# Machine-learning estimates for known or invented materials (not first-principles results)

compound	symmetry	method	cohesive energy [eV/atom]
Sc4AuIn3	P4/mmm, tetragonal	ML-r²SCAN	3.95
Ta3MgN6	P63/mcm, hexagonal	ML-r2SCAN+rVV10	6.66
Y2Rh4PdAg3	P-4m2	ML-r²SCAN	4.57
CaMg2H6	P4/mmm, tetragonal	ML-r²SCAN	2.48
Au2Y2SeS3	C2	ML-r2SCAN+rVV10	4.99
KMg4Al2GeAs3	Pm, monoclinic	ML-r2SCAN+rVV10	3.19
CsCa2BiCl8	P2/m, monoclinic	ML-r2SCAN+rVV10	3.71
GaY3Al2	P4/mmm, tetragonal	ML-r²SCAN	4.25
MgRu2ZnGe2	P-4m2	ML-r²SCAN	4.16
Ti5MoIr4	P4/mmm, tetragonal	ML-r²SCAN	6.52
Ba2AuAl7	P-6m2	ML-r²SCAN	3.61
MgNi7Ga4	P-1	ML-r²SCAN	4.10